Predictions of a model fitted to DFT for real and hypothetical materials.

We ran ML-r2SCAN+rVV10 on Ag2Cl6Ti (R-3) and found that its crystal density is 3.92 g cm⁻³.

When PSe3V (C2/m) (at 300 K) is calculated with ML-r2SCAN+rVV10, the anharmonic linewidth/frequency (heat-capacity-weighted, %) is 1.08.